Machine-learning estimates, not calculations

[ML-estimated r²SCAN+rVV10] KTaO3(110)/NaLuS2(10-14) interface: work of separation = 0.8 J/m²
[ML-estimated r²SCAN+rVV10] ZnF2(101)/Rb2Se(111) interface: work of separation = 0.4 J/m²
[ML-estimated r²SCAN+rVV10] NiGe(001)/ZrGe2(021) interface: work of separation = 1.9 J/m²
[ML-estimated r²SCAN+rVV10] I-4 Cu2ZnSnS4(001) on Pm-3m KTaO3(100): work of separation = 1.1 J/m²
[ML-estimated r²SCAN+rVV10] Pt2Si(101)/NbTe2(20-1) interface: work of separation = 1 J/m²
[ML-estimated r²SCAN+rVV10] TiC(100)/AlB2-type YSi2(10-10) interface: work of separation = 1.9 J/m²
[ML-estimated r²SCAN+rVV10] SrO(100)/TaON(100) interface: work of separation = 1 J/m²
[ML-estimated r²SCAN+rVV10] Co2FeAl(110)/YSF(10-10) interface (remark: this method failed a lab check: work of separation): work of separation = 1.4 J/m²
[ML-estimated r²SCAN+rVV10] Fm-3m Cu(111) on Fm-3m PbSe(110) (remark: this method failed a lab check: work of separation): work of separation = 1.3 J/m²
[ML-estimated r²SCAN+rVV10] K2Te(110)/AlInAs2(100) [zincblende (110)] interface: work of separation = 0.6 J/m²
[ML-estimated r²SCAN+rVV10] WC(10-10)/MoGe2(001) interface: work of separation = 3.8 J/m²
[ML-estimated r²SCAN+rVV10] LiO(10-10)/ZnSe(110) interface: work of separation = 0.3 J/m²
[ML-estimated r²SCAN+rVV10] R-3m PdCoO2(0001) on Pm-3m TlCl(100) (remark: this method failed a lab check: work of separation): work of separation = 1.1 J/m²
[ML-estimated r²SCAN+rVV10] ZrB12(100)/Pm(0001) interface: work of separation = 3.5 J/m²
[ML-estimated r²SCAN+rVV10] LiTl(111)/Ag(111) interface: work of separation = 1.5 J/m²
[ML-estimated r²SCAN+rVV10] ScPtSb(110)/LaCuOSe(100) interface: work of separation = 1.1 J/m²